# Approximate values from a learned model for real and hypothetical materials (not first-principles results)

Calculations on Sr2Pr3ScI4O6 (P4/nmm) with ML-r2SCAN+rVV10 yield a formation energy of -3.06 eV per atom.
Calculations on the NiMo/a-HfO2 interface with ML-r2SCAN (remark: a learned potential made the glass) yield a rigid work of separation of 2.37 J/m2.
Calculations on the cubic PrAu2Ge (111) surface (Fm-3m) with ML-r2SCAN yield a γ_surf of 0.71 J/m2.
Calculations on the (111) surface of Sr3Ge5 (Cmcm) with an ML model of the study of adsorption in HSE06 (starting from r2SCAN's structures) yield an OH adsorption energy (HSE06) of -1.40 eV.
With ML-r2SCAN+rVV10 on a learned potential's paths, we obtain for Sn vacancy (V_Sn) diffusion in rhombohedral SnGeSe2 (R3m) (ion charge: 2, path: the easiest) a migration barrier Em of 0.60 eV.
Calculations on rhombohedral Cr7Ni9Pt3 (R-3) with ML-r2SCAN yield a plasma frequency of 1.87 eV.
With ML-r2SCAN, we obtain for rhombohedral Pu4AsO3 (R-3m) a compression modulus of 102 GPa.
With ML-r2SCAN, we obtain for tetragonal Fe12Pd9PtRh2 (P4mm) a formation energy of -0.15 eV per atom.
Calculations on amorphous Te-As-Se-Al (39 at.% As, 11 at.% Se and 7 at.% Al, balance Te) with an ML model of a learned potential yield a specific mass of 5.03 g/cm³.
Calculations on HfGe2 (Pnma) with ML-r2SCAN (remark: without LO-TO splitting) yield an ω_max(Γ) of 241 cm-1.
Calculations on cubic Co2RhSi (F-43m) with ML-r2SCAN yield an estimated E_gap of 0.00 eV.
Calculations on orthorhombic La2BaRu2 (Immm) with ML-r2SCAN yield an estimated E_gap of 0.00 eV.